LaS/AlN(0001) stack by ML-r²SCAN with HSE06 band edges (remark: this method failed a lab check) → barrier height ΦBn 0.8 eV
NbRh3/Ga2AsP(001) stack by ML-r²SCAN with HSE06 band edges (remark: this method failed a lab check) → barrier height ΦBn 1.0 eV
RuB2 on AlGaAs2(110) by ML-r²SCAN with HSE06 band edges (remark: this method failed a lab check) → barrier height ΦBn 0.8 eV
YB12/Ga2AsP(110) stack by ML-r²SCAN with HSE06 band edges (remark: this method failed a lab check) → barrier height ΦBn 0.8 eV
NiP3/Si(111) stack by ML-r²SCAN with HSE06 band edges (remark: this method failed a lab check) → barrier height ΦBn 0.4 eV
AuPb3 on AlGaSb2(110) by ML-r²SCAN with HSE06 band edges (remark: this method failed a lab check) → barrier height ΦBn 0.6 eV
HfGe2/Ga2AsSb(110) stack by ML-r²SCAN with HSE06 band edges (remark: this method failed a lab check) → barrier height ΦBn 0.1 eV
Ti3Rh5/SiGe(110) stack by ML-r²SCAN with HSE06 band edges (remark: this method failed a lab check) → barrier height ΦBn 0.7 eV
Sc2Sb/InP(110) stack by ML-r²SCAN with HSE06 band edges (remark: this method failed a lab check) → barrier height ΦBn 0.2 eV
TiCu2Al/ZnO(000-1) stack by ML-r²SCAN with HSE06 band edges (remark: this method failed a lab check) → barrier height ΦBn 0.2 eV
Mo3Ga/AlGaN2(0001) stack by ML-r²SCAN with HSE06 band edges (remark: this method failed a lab check) → barrier height ΦBn 1.5 eV
IrGa on Si(110) by ML-r²SCAN with HSE06 band edges (remark: this method failed a lab check) → barrier height ΦBn 0.6 eV